A fitted model's guesses.

ML-r²SCAN+rVV10 run on O3Sb4Zn10 (I4/mmm) finished: predicted bandgap energy = 0.00 eV
ML-r2SCAN run on MgZnSi (P63/mmc), (10-12) surface finished: WF = 4.12 eV